Estimates for ideal, clean interfaces

Crystal  Functional  Remark  Result
CsCl-type SmRh(111) with a hexagonal WC(10$\bar{1}$1) overlayer  ML-predicted r2SCAN+rVV10  -  ideal work of separation (W$_{sep}$) 3.71 J m⁻²
trigonal ZrS$_2$(0001) with a hexagonal Hf(10$\bar{1}$1) overlayer  ML-predicted r2SCAN+rVV10  this method failed a lab check: work of separation  ideal work of separation (W$_{sep}$) 2.29 J m⁻²
TiSi$_2$(010) [Cmcm] with an orthorhombic Co$_2$Si(101) overlayer  ML-predicted r2SCAN+rVV10  -  ideal work of separation (W$_{sep}$) 4.75 J m⁻²
P21/m PbTi3O7(100) on F-43m SiGe(110)  ML-predicted r2SCAN+rVV10  -  ideal work of separation (W$_{sep}$) 1.33 J m⁻²
Cmcm Y3Ge4(001) on P63/mmc Ru(10-10)  ML-predicted r2SCAN+rVV10  -  ideal work of separation (W$_{sep}$) 3.54 J m⁻²
orthorhombic Nb$_2$C(100) with a tetragonal TiAl$_3$(101) overlayer  ML-predicted r2SCAN+rVV10  -  ideal work of separation (W$_{sep}$) 4.15 J m⁻²
trigonal Pr$_2$O$_2$S(0001) with a hexagonal PdTe(0001) overlayer  ML-predicted r2SCAN+rVV10  this method failed a lab check: work of separation  ideal work of separation (W$_{sep}$) 0.98 J m⁻²
Ca(111) on YTaO4(010) (M′-fergusonite structure)  ML-predicted r2SCAN+rVV10  this method failed a lab check: a work of adhesion's change between two substrates  separation work 1.16 J m⁻²
monoclinic MoO$_2$(100) with a L12 CuAu$_3$(111) overlayer  ML-predicted r2SCAN+rVV10  -  ideal work of separation (W$_{sep}$) 1.44 J m⁻²
R-3 ZnPdF6(0001) on P3121 GaPO4(0001)  ML-predicted r2SCAN+rVV10  -  ideal work of separation (W$_{sep}$) 1.92 J m⁻²
R-3m NiBr2(0001) on Fm-3m GeTe(111)  ML-predicted r2SCAN+rVV10  -  ideal work of separation (W$_{sep}$) 0.24 J m⁻²
I4/m Hf5Te4(110) on I41/amd YSi2(001)  ML-predicted r2SCAN+rVV10  -  ideal work of separation (W$_{sep}$) 1.15 J m⁻²
orthorhombic CaTi$_2$O$_4$(001) with a tetragonal MoO$_2$(101) overlayer  ML-predicted r2SCAN+rVV10  -  ideal work of separation (W$_{sep}$) 2.94 J m⁻²
TiSi2-type RuAl$_2$(001) with a monoclinic Pt$_6$Si$_5$(001) overlayer  ML-predicted r2SCAN+rVV10  this method failed a lab check: work of separation  ideal work of separation (W$_{sep}$) 3.39 J m⁻²
C40 NbGe$_2$(10$\bar{1}$0) with a D0a TaNi$_3$(100) overlayer  ML-predicted r2SCAN+rVV10  -  ideal work of separation (W$_{sep}$) 3.68 J m⁻²
cubic SnF$_3$(100) with an orthorhombic TiGe$_2$(001) overlayer  ML-predicted r2SCAN+rVV10  this method failed a lab check: work of separation  ideal work of separation (W$_{sep}$) 0.92 J m⁻²
hexagonal TaB$_2$(10$\bar{1}$2) with an orthorhombic NiSi(111) overlayer  ML-predicted r2SCAN+rVV10  -  ideal work of separation (W$_{sep}$) 3.96 J m⁻²
tetragonal AlGaAs$_2$(001) [zincblende (100)] with a tetragonal AgAlS$_2$(101) overlayer  ML-predicted r2SCAN+rVV10  -  ideal work of separation (W$_{sep}$) 0.92 J m⁻²
half-Heusler TmNiSb(110) with a cubic HfPdSn(110) overlayer  ML-predicted r2SCAN+rVV10  -  ideal work of separation (W$_{sep}$) 3.58 J m⁻²
P-3m1 Li2CeN2(0001) on P42/nmc ZrO2(101)  ML-predicted r2SCAN+rVV10  -  ideal work of separation (W$_{sep}$) 1.29 J m⁻²
orthorhombic RuB$_2$(110) with an orthorhombic HfSi$_2$(010) overlayer  ML-predicted r2SCAN+rVV10  -  ideal work of separation (W$_{sep}$) 3.32 J m⁻²
P-3m1 Ho2O2Se(01-11) on R-3c InF3(01-12)  ML-predicted r2SCAN+rVV10  -  ideal work of separation (W$_{sep}$) 1.31 J m⁻²
P21/c Sr2B2O5(101) on C2/c SnNb2O6(100)  ML-predicted r2SCAN+rVV10  -  ideal work of separation (W$_{sep}$) 0.62 J m⁻²
orthorhombic LaRh(010) with a bcc Na(110) overlayer  ML-predicted r2SCAN+rVV10  -  ideal work of separation (W$_{sep}$) 0.65 J m⁻²